Approximate values: calculated results with some random noise added.

With approximate r²SCAN+rVV10 with HSE06 band edges, the hole barrier height for the Cmc21 WP2 (021)/P-3m1 Ge2As2Te5 (0001) contact (remark: this method failed a lab check: a barrier's change between two metals on one substrate) is about 0.70 eV.
The table lists the approximate r²SCAN impurity segregation energy (interface minus bulk In0.5Ga0.5P) for interstitial F at the In0.5Al0.5P/In0.5Ga0.5P(001) interface (areal density 0.78 × 10¹⁴ cm⁻²) as -0.54 eV.
The approximate HSE06 data give the pair binding energy (neutral defects, positive means attraction) for the Al_Hf–Sr_Hf complex in ferroelectric orthorhombic hafnium dioxide (remark: the host may rearrange around Al_Hf–Sr_Hf(0)) as 1.44 eV.
For a system consisting of monolayer PdSe2 on VN(100), the approximate r²SCAN+rVV10 work of adhesion W_adh for rigid separation is 1.50 J/m².
At the approximate HSE06 level, the Em (3D) for In migration by the vacancy mechanism in AlAs (F-43m, zinc-blende, on Al's site, paired with a vacancy of Al, charge -3) is about 2.1 eV.
Note on Sn_Ge or Sn_Si at the Ge/Si0.25Ge0.75(001) heterointerface (areal density 0.79 × 10¹⁴ cm⁻²) (remark: the alloy is an ordered stand-in): segregation energy relative to bulk germanium with approximate r²SCAN is -0.06 eV.
Here the energy difference ΔE (N site in the bulk-like region of GaN minus main interfacial site) for bismuth substituted for nitrogen at the interface of AlN grown on GaN(0001) (areal density 2.85 × 10¹⁴ cm⁻²) is given by approximate r²SCAN as 0.0 eV.
Method: approximate r²SCAN+rVV10 with HSE06 band edges; property: VBO (Ca2SnO4 relative to AgGaSe2); structure: the Pbam Ca2SnO4 (010)/I-42d AgGaSe2 (101) heterointerface; value: about -3.40 eV.
Estimated upper-bound estimate of the three-dimensional migration energy barrier for Ru migration by the interstitial mechanism in GaN (P63mc, wurtzite, charge +2) (remark: At the highest saddle the closed shell isn't the lowest electronic state; If the spin changes on the way, to 2 unpaired electrons, the barrier in r2SCAN could be as low as 2.25 eV; If the spin changes on the way, to 2 unpaired electrons, the barrier in HSE06 could be as low as 2.46 eV) (approximate r²SCAN): 3.0 eV.
The table lists the approximate r²SCAN (Ansatz, on a learned potential's structure, grain ang: 14, mesh ang: 32, relaxed ang: 10) per-defect segregation energy for a Σ27(552) grain boundary in W, second form, with F for its roomy atom and H for its tight atom as about -0.88 eV.
